Properties predicted by machine learning for real and hypothetical materials (not simulated directly):

ML-DFT-r2SCAN run on amorphous TaWB (atomic ratio Ta:W:B = 83:4:13) (remark: a learned potential made the glass) finished: ΔE_f = 0.04 eV atom⁻¹
ML-r²SCAN+rVV10 run on amorphous Mo74Si26 oxide (remark: a learned potential made the glass) finished: ΔE_f = -2.39 eV atom⁻¹
ML-r²SCAN+rVV10 run on amorphous Ti27.6Nb4.9O67.5 (remark: a learned potential made the glass) finished: ΔE_f = -3.22 eV atom⁻¹
ML-r²SCAN+rVV10 run on amorphous Ga22.4In11.6Zn7.5O58.5 (remark: a learned potential made the glass) finished: ΔE_f = -1.87 eV atom⁻¹
ML-r²SCAN+rVV10 run on amorphous Si20.4K10.4B9.2O59.9 (remark: a learned potential made the glass) finished: ΔE_f = -2.75 eV atom⁻¹
ML-r²SCAN+rVV10 run on amorphous Ta20.39Sr8.88Zr2.96Si0.66O67.11 (remark: a learned potential made the glass) finished: ΔE_f = -3.22 eV atom⁻¹
ML-r²SCAN+rVV10 run on amorphous GeAsSe (atomic ratio Ge:As:Se = 28:50:22) (remark: a learned potential made the glass) finished: ΔE_f = 0.01 eV atom⁻¹
ML-r²SCAN+rVV10 run on amorphous Sc52Hf32Al16 oxide (remark: a learned potential made the glass) finished: ΔE_f = -3.69 eV atom⁻¹
ML-r²SCAN+rVV10 run on amorphous In15.3Zn12.9Ge12O59.8 (remark: a learned potential made the glass) finished: ΔE_f = -1.72 eV atom⁻¹
ML-r²SCAN+rVV10 run on amorphous Y38La26Si21Hf15 oxide (remark: a learned potential made the glass) finished: ΔE_f = -3.65 eV atom⁻¹
ML-r²SCAN+rVV10 run on amorphous InGeTe (atomic ratio In:Ge:Te = 18:45:37) (remark: a learned potential made the glass) finished: ΔE_f = -0.01 eV atom⁻¹
ML-r²SCAN+rVV10 run on amorphous N37Si63 at 2.854 g/cm³ (remark: a learned potential made the glass) finished: ΔE_f = -0.51 eV atom⁻¹
ML-r²SCAN+rVV10 run on amorphous P16.5La16.1Al2.5O56.5N8.4 (remark: a learned potential made the glass) finished: ΔE_f = -3.01 eV atom⁻¹
ML-r²SCAN+rVV10 run on amorphous Al66B34 oxynitride with 32% N (remark: a learned potential made the glass) finished: ΔE_f = -2.36 eV atom⁻¹
ML-r²SCAN+rVV10 run on amorphous Al76Hf17Na7 oxide (remark: a learned potential made the glass) finished: ΔE_f = -3.28 eV atom⁻¹
ML-r²SCAN+rVV10 run on amorphous Te63In37 oxide (remark: a learned potential made the glass) finished: ΔE_f = -1.38 eV atom⁻¹